Surrogate-model predictions

Q: What does ML-estimated HSE06 give for a Sn atom occupying a Hf lattice site neighboring a P atom occupying an O lattice site in monoclinic HfO2?
A: The binding energy (positive if they attract) (Fermi level at the host's own trapped hole's level) is 0.03 eV.